Estimated by a model fitted to DFT

At the ML-HSE06 level, Cu replacing an Al atom next to Ge substituting for Al in θ-Al2O3 (remark: shallow levels aren't counted) shows a -1/-3 level, VBM-referenced of 6.08 eV.

According to estimated HSE06, a vacancy of Hf next to interstitial O in monoclinic HfO2 (remark: shallow levels aren't counted) has a 0/-2 level relative to the VBM of 1.98 eV.

According to estimated HSE06, a complex of a La atom occupying a Ga site and a N vacancy in wurtzite GaN (remark: shallow levels aren't counted) has a ε(+2/+1) referenced to the valence band edge of 0.65 eV.